Estimates for ideal, clean interfaces

Compound, Functional, Remark, Reversible work per unit area to separate the interface into two free surfaces [J m⁻²]
Be(0001) on Pt-ended PtCoO2(0001) (delafossite structure), surrogate r²SCAN+rVV10, "this method has passed no lab check, and failed one on pairs that react", 6.18